Surrogate-model predictions

With ML-predicted r2SCAN+rVV10, we obtain for the cubic Mo3Ga(100)/rhombohedral Sr2NI(0001) interface (remark: this method failed a lab check: work of separation) a work of separation per unit area of 0.59 J/m2. With ML-predicted r2SCAN+rVV10, we obtain for P63/mmc Ti2GaN(0001) on P63mc CdS(0001)B (remark: this method failed a lab check: work of separation) a work of separation per unit area of 3.78 J/m2. Calculations on R-3m PtCoO2(11-20) on Pnma Ca2Ge(100) with ML-predicted r2SCAN+rVV10 (remark: this method failed a lab check: work of separation) yield a work of separation per unit area of 2.51 J/m2. Calculations on P63/mmc PdTe(0001) on I4/mmm Li2CN2(100) with ML-predicted r2SCAN+rVV10 (remark: this method failed a lab check: work of separation) yield a work of separation per unit area of 0.39 J/m2. With ML-predicted r2SCAN+rVV10, we obtain for the hexagonal Cr2AlC(0001)/tetragonal Y2BiO2(001) interface a work of separation per unit area of 2.86 J/m2. With ML-predicted r2SCAN+rVV10, we obtain for P63/mmc Nb2AlC(0001) on Fd-3m YRh2(100) a work of separation per unit area of 4.36 J/m2. Calculations on the cubic Li2S(111)/hexagonal MoTe2(0001) interface with ML-predicted r2SCAN+rVV10 yield a work of separation per unit area of 0.29 J/m2. With ML-predicted r2SCAN+rVV10, we obtain for the antiperovskite Ti3AlC(100)/tetragonal Mn2Au(001) interface a work of separation per unit area of 3.2 J/m2. With ML-predicted r2SCAN+rVV10, we obtain for I4/m Nb4N5(001) on P42/ncm AuBr(001) (remark: this method failed a lab check: work of separation) a work of separation per unit area of 0.66 J/m2. With ML-predicted r2SCAN+rVV10, we obtain for C2/m Ni3Sn4(100) on Pnma PtSi(101) a work of separation per unit area of 2.95 J/m2. Calculations on the trigonal Co2AlSi2(0001)/antifluorite Na2Te(111) interface with ML-predicted r2SCAN+rVV10 (remark: this method failed a lab check: work of separation) yield a work of separation per unit area of 0.49 J/m2. With ML-predicted r2SCAN+rVV10, we obtain for R-3m PtCoO2(0001) on Fm-3m Co2FeAl(110) a work of separation per unit area of 5.74 J/m2. With ML-predicted r2SCAN+rVV10, we obtain for the hexagonal TaSi2(10-10)/L10 NbIr(101) interface a work of separation per unit area of 4.16 J/m2. Calculations on P4/nmm ZrSiS(001) on Pnnm Pd2B(010) with ML-predicted r2SCAN+rVV10 yield a work of separation per unit area of 1.18 J/m2. Calculations on the orthorhombic IrGe(101)/hexagonal CdS(10-10) interface with ML-predicted r2SCAN+rVV10 (remark: this method failed a lab check: work of separation) yield a work of separation per unit area of 1.31 J/m2. Calculations on the Ti-terminated Mn5Si3-type Ti5Si3(10−11)–V(110) interface with ML-predicted r2SCAN+rVV10 (remark: this method has passed no lab check, and failed one on pairs that react) yield an interface separation energy of 4.17 J/m2.